# Estimates from a network trained on simulations for known or invented materials

Crystal; Space group; Method; Estimated electronic band gap [eV]
NaTcMoO6; R-3; ML-DFT-r2SCAN; 0.0
calcium tin oxide Ca3SnO4; R-3m; ML-r2SCAN+U; 1.8
La3MgCu2; C2/m; ML-DFT-r2SCAN; 0.0
lithium hafnium selenide LiHf2Se4; P63/mmc; ML-r2SCAN+rVV10; 0.0